Values estimated by a neural network for materials that may not exist (not simulated directly).

SrCu3F8 (space group P1) was studied in ML-r²SCAN+U and HSE06, where its ionic permittivity equals 4.23. Within ML-r²SCAN+U+rVV10 and HSE06, TaMn3Se4 (space group P-43m) is found to have an ionic permittivity of 1.35. Within ML-r²SCAN and r²SCAN+rVV10, Ga2MgTe3Se (space group P1) is found to have an ionic permittivity of 2.66. SnNa2SiS4 (space group P63mc) was studied in ML-r²SCAN+rVV10 and PBEsol+U, where its ionic permittivity equals 11.9. Sr3MnRu2O9 (space group P63/mmc) was studied in ML-r²SCAN+U and PBEsol+U, where its ionic permittivity equals 23.2. RhMgSr6O12 (space group R-3) was studied in ML-r²SCAN and HSE06, where its ionic permittivity equals 9.5. SnTe2W16O56 (space group P63/mcm) was studied in ML-r²SCAN, where its ionic permittivity equals 40.3. AlBi3Sb2O11 (space group Pc) was studied in ML-r²SCAN and HSE06, where its ionic permittivity equals 27.2. Within ML-r²SCAN+U and HSE06, orthorhombic MnLaO3 is found to have an ionic permittivity of 17.1. C10H8N4I4 (space group P-1) was studied in ML-r²SCAN and r²SCAN+rVV10, where its ionic permittivity equals 0.97. PdMgBi2O6 (space group P21/c) was studied in ML-r²SCAN, where its ionic permittivity equals 26.1. PdGeSe3 (space group C2/m) was studied in ML-r²SCAN and r²SCAN+rVV10, where its ionic permittivity equals 1.04. GeTe2 (space group P21/c) was studied in ML-r²SCAN and r²SCAN+rVV10, where its ionic permittivity equals 2.10. MnF2 (space group Cmme) was studied in ML-r²SCAN+U and HSE06, where its ionic permittivity equals 5.3. SnTiN2 (space group Pna21) was studied in ML-r²SCAN, where its ionic permittivity equals 12.5. Within ML-r²SCAN+U+rVV10 and HSE06, RuFeMgI8 (space group C2/m) is found to have an ionic permittivity of 2.66. Within ML-r²SCAN, ZnBa4F10 (space group I4/m) is found to have an ionic permittivity of 8.5. Within ML-r²SCAN+U and HSE06, CrAsO5 (space group C2/c) is found to have an ionic permittivity of 6.6. Cu3SiO10P2 (space group P21/m) was studied in ML-r²SCAN and HSE06, where its ionic permittivity equals 4.21. Within ML-r²SCAN+U and HSE06, Na3CoF6 (space group C2/m) is found to have an ionic permittivity of 4.36. Ga2Y3LiO8 (space group P3m1) was studied in ML-r²SCAN, where its ionic permittivity equals 10.3. Within ML-r²SCAN and r²SCAN+rVV10, InBiSe3 (space group Cmc21) is found to have an ionic permittivity of 14.8. Within ML-r²SCAN and r²SCAN+rVV10, Sc2MgTe3Se (space group P1) is found to have an ionic permittivity of 7.1. Within ML-r²SCAN and r²SCAN+rVV10, Al2GaYS6 (space group C2/c) is found to have an ionic permittivity of 5.5.